Approximate values from a learned model for real and hypothetical materials:

Q: What does ML-DFT-r2SCAN give for the (001) face of Sc2O2(O2) in C2/m, monoclinic?
A: The isotropic part of the surface stress tensor (positive for tension) is 4.18 N/m.